According to ML-r²SCAN+rVV10, Ta-terminated TaB2(0001) covered by Pb(111) (remark: this method failed a lab check) has a work of separation of 2.72 J/m². At the ML-DFT-r2SCAN level, Y18Ge3As4P2O9 (C2/m) shows a predicted band gap of 0.00 eV.